Surrogate-model predictions for possibly hypothetical materials:

When AgNbO3/La0.5Y0.5LuO3 on Sr0.5Pb0.5Zr0.5Sn0.5O3(001) is calculated with an ML model of a dielectric-dependent hybrid + SOC (remark: this method failed a lab check), the electron barrier from the first layer into the second is 3.86 eV.